Surrogate-model predictions

Q: What does estimated HSE06 give for the (Hfᵢ + La_Hf) complex in hafnium dioxide in Pca2₁ (remark: shallow levels aren't counted)?
A: The (+/0) CTL above the VBM is 4.72 eV.

Task: estimate the ML-predicted r²SCAN result for vacancy-assisted diffusion of substitutional Se on N sites in titanium mononitride.
Answer: migration barrier 3.79 eV

Q: What does ML-HSE06 give for the (Crᵢ + Na_Cu) complex in dicopper oxide in Pn-3m (remark: shallow levels aren't counted)?
A: The (2+/+) CTL above the VBM is 0.74 eV.

Q: What does estimated HSE06 give for the (Clᵢ + N_C) complex in diamond (carbon)?
A: The complex binding energy ((N_C–Clᵢ)²⁺ from N_C⁺ + Clᵢ⁺, > 0 is attractive) is -0.22 eV.

Task: estimate the ML-HSE06 result for interstitial Cu next to interstitial Na in Si2N2O in Cmc21 (remark: shallow levels aren't counted).
Answer: (2+/0) CTL above the VBM 3.63 eV

Q: What does ML-predicted HSE06 give for the (Fᵢ + Clᵢ) complex in germanium?
A: The complex binding energy (Fermi level at the valence band maximum, > 0 is attractive) is 0.56 eV.

Q: What does ML-HSE06 give for the (Ta_Zr + Cd_Hf) complex in ordered Hf₀.₅Zr₀.₅O₂ in Pc (an ordered alloy) (remark: shallow levels aren't counted)?
A: The (+/0) CTL above the VBM is 0.86 eV.

Task: estimate the ML-estimated HSE06 result for vacancy-assisted diffusion of substitutional Nb on Zr sites in tetragonal zirconium oxide in P4₂/nmc (-3 charge state).
Answer: migration barrier 3.42 eV

Task: estimate the estimated HSE06 result for the (V_Mg + Se_O) complex in magnesia.
Answer: complex binding energy (neutral defects, > 0 is attractive) 3.9 eV

Q: What does estimated HSE06 give for W on In's site next to interstitial Be in bixbyite In2O3 in Ia-3?
A: The complex binding energy ((W_In–Beᵢ)²⁺ from W_In³⁺ + Beᵢ²⁺ + 3 e⁻, > 0 is attractive) is -0.53 eV.

Task: estimate the ML-predicted HSE06 result for the (Sc_Al + La_Al) complex in α-aluminium oxide in R-3c.
Answer: complex binding energy (neutral defects, > 0 is attractive) 0.22 eV

Task: estimate the surrogate r²SCAN result for H interstitial migration in rutile titania in P4₂/mnm (-1 charge state).
Answer: migration barrier 0.85 eV

Q: What does surrogate HSE06 give for the (Feᵢ + Mn_La) complex in A-lanthanum(III) oxide (remark: shallow levels aren't counted)?
A: The (2+/+) CTL above the VBM is 2.25 eV.

Q: What does ML-estimated HSE06 give for the (Hᵢ + Be_Sn) complex in tetragonal rutile stannic oxide (remark: shallow levels aren't counted)?
A: The (0/-) CTL above the VBM is 1 eV.

Task: estimate the estimated HSE06 result for B on Si's site next to Lu on Si's site in diamond cubic Si in Fd-3m (remark: shallow levels aren't counted).
Answer: (0/-) CTL above the VBM 0.61 eV

Task: estimate the ML-estimated HSE06 result for the (In_Si + C_Zr) complex in zircon (ZrSiO₄) (remark: shallow levels aren't counted).
Answer: (2+/+) CTL above the VBM 0.46 eV

Task: estimate the ML-predicted HSE06 result for Ba on Ge's site next to interstitial Co in α-quartz GeO2 in P3121 (remark: shallow levels aren't counted).
Answer: (+/0) CTL above the VBM 1.88 eV

Q: What does ML-r²SCAN give for vacancy-assisted diffusion of substitutional Ga on Al sites in aluminium arsenide (-3 charge state)?
A: The migration barrier is 1.95 eV.

Q: What does surrogate HSE06 give for the (Coᵢ + Ti_Ga) complex in gallium(III) phosphide (remark: shallow levels aren't counted)?
A: The (0/-) CTL above the VBM is 2.2 eV.

Q: What does estimated HSE06 give for N on O's site next to Re on La's site in rhombohedral LaAlO3 in R-3c?
A: The complex binding energy ((N_O–Re_La)²⁻ from N_O⁻ + Re_La⁻, > 0 is attractive) is 0.41 eV.

Q: What does ML-predicted r²SCAN give for Ta interstitial migration in β-trisilicon tetranitride in P6₃/m (neutral)?
A: The migration barrier is 0.62 eV.

Q: What does estimated HSE06 give for the (Crᵢ + Si_Zn) complex in zinc blende ZnS?
A: The complex binding energy (neutral defects, > 0 is attractive) is 1.05 eV.

Q: What does ML-predicted HSE06 give for Ge on Cd's site next to Si on Cd's site in zinc-blende CdTe in F-43m?
A: The complex binding energy ((Ge_Cd–Si_Cd)⁰ from Ge_Cd⁰ + Si_Cd⁰, > 0 is attractive) is 0.31 eV.

Q: What does estimated HSE06 give for Mg on C's site next to Ti on Si's site in 3C-SiC in F-43m?
A: The complex binding energy (neutral defects, > 0 is attractive) is 1.07 eV.

Task: estimate the estimated HSE06 result for the (Nᵢ + Ba_Ga) complex in gallium(III) nitride (remark: shallow levels aren't counted).
Answer: (0/-) CTL above the VBM 2.51 eV

Q: What does ML-estimated r²SCAN give for vacancy-assisted diffusion of substitutional Cl on Si sites in C54 titanium disilicide in Fddd?
A: The migration barrier is 1.21 eV.

Q: What does ML-estimated HSE06 give for a complex of vanadium at an interstitial site and In-site Zr in indium gallium zinc oxide in P2/m (an ordered alloy)?
A: The complex binding energy ((Zr_In–vanadiumᵢ)²⁺ from Zr_In⁺ + vanadiumᵢ⁺, > 0 is attractive) is -0.16 eV.

Q: What does ML-HSE06 give for the (Si_Zn + Cd_Zn) complex in zinc(II) oxide?
A: The complex binding energy (neutral defects, > 0 is attractive) is 0.16 eV.

Task: estimate the ML-estimated r²SCAN result for B migration by the interstitial mechanism in ZnTe in F-43m (zinc-blende, charge 0).
Answer: migration barrier 0.67 eV

Q: What does surrogate HSE06 give for the (V_Si + Be_Si) complex in alpha-quartz silicon dioxide?
A: The complex binding energy ((Be_Si–V_Si)²⁻ from Be_Si²⁻ + V_Si⁰, > 0 is attractive) is 1.24 eV.

Task: estimate the ML-predicted HSE06 result for Sn interstitial migration in garnet Y₃Al₅O₁₂ in Ia-3d (+2 charge state).
Answer: migration barrier 0.94 eV

Task: estimate the estimated r²SCAN result for Si migration by the vacancy mechanism in CaF2 in Fm-3m (fluorite-type, on Ca's site, paired with a vacancy of Ca, charge 0).
Answer: migration barrier 2.12 eV